ML estimates for possibly hypothetical materials (not simulated directly):

[ML-DFT-r2SCAN] K(IF5)2(HF2) in I4/mcm: electronic contribution to the dielectric constant = 2.2
[ML-DFT-r2SCAN] AcBiO3 in R3c: electronic contribution to the dielectric constant = 4.8
[ML-DFT-HSE06] Sr4YPa2CrS12 in P-1: electronic contribution to the dielectric constant = 6.1
[ML-DFT-HSE06] Fr4RaSr2CaBi4 in R3: electronic contribution to the dielectric constant = 6.9
[ML-DFT-HSE06] Ga2AlVO6 in C2/c: electronic contribution to the dielectric constant = 3.7
[ML-DFT-HSE06] Ca2AlF7 in Pnma: electronic contribution to the dielectric constant = 2.0
[ML-r2SCAN and r2SCAN+rVV10] Cs4Fe6S6O5 in P1: electronic contribution to the dielectric constant = 4.8
[ML-r2SCAN and HSE06] Sr4GeO6 in R-3c: electronic contribution to the dielectric constant = 3.5
[ML-DFT-r2SCAN] In2Ga4O9 in P-3c1: electronic contribution to the dielectric constant = 4.2
[ML-DFT-r2SCAN] BaAgCuSiTe4 in Cc: high-frequency dielectric constant ε∞ (r2SCAN) = 9
[ML-DFT-HSE06] Ni9V2O12 in C2/m: electronic contribution to the dielectric constant = 4.9
[ML-DFT-r2SCAN] RbGaRh4O8 in F-43m: electronic contribution to the dielectric constant = 6.8
[ML-r2SCAN and r2SCAN+rVV10] bismuth indate in C2/m: electronic contribution to the dielectric constant = 5.1
[ML-DFT-HSE06] Ba2TiOF6 in Cc: electronic contribution to the dielectric constant = 2.6
[ML-DFT-r2SCAN] LiBeVO4 in I-4: high-frequency dielectric constant ε∞ (r2SCAN) = 3.3
[ML-DFT-HSE06] NaLaP2S6 in P-1: electronic contribution to the dielectric constant = 4.8
[ML-DFT-HSE06] arsenic trisulfide in P2_1/m: electronic contribution to the dielectric constant = 11
[ML-DFT-HSE06] Be6IrSe3S5 in Cm: electronic contribution to the dielectric constant = 6.7
[ML-DFT-HSE06] BaMgSiSe4 in Ama2: electronic contribution to the dielectric constant = 4.7
[ML-DFT-r2SCAN] SrCaAlSbO6 in Pc: electronic contribution to the dielectric constant = 3.7
[ML-r2SCAN and HSE06] Cu2CdCr4S8 in R-3m: electronic contribution to the dielectric constant = 9
[ML-DFT-HSE06] NdBi2O4F in P-1: electronic contribution to the dielectric constant = 4.4
[ML-DFT-r2SCAN] Ge4S3 in P21/m: high-frequency dielectric constant ε∞ (r2SCAN) = 12
[ML-DFT-HSE06] Pb2Al2O5 in Pbam: electronic contribution to the dielectric constant = 4.5
[ML-DFT-r2SCAN] Ga2MoO5 in Pnnm: electronic contribution to the dielectric constant = 5.2
[ML-DFT-HSE06] GdAgMo2O8 in I-4: electronic contribution to the dielectric constant = 4.3
[ML-DFT-HSE06] La2OSe2 in P-43m: electronic contribution to the dielectric constant = 6.3
[ML-DFT-r2SCAN] Na5TlO4 in P4_2/nmc: high-frequency dielectric constant ε∞ (r2SCAN) = 3.3
[ML-HSE06, on the structure from r2SCAN+U] V5Fe2Te3O15 in P2_1/c: electronic contribution to the dielectric constant = 4.9
[ML-DFT-HSE06] AgAlCr4Se8 in F-43m: electronic contribution to the dielectric constant = 9
[ML-r2SCAN+U and HSE06] Cs6Ca6BiTe3Ru2O24 in C2/m: electronic contribution to the dielectric constant = 3.7
[ML-DFT-r2SCAN] RbSc5S8 in C2/m: electronic contribution to the dielectric constant = 6.1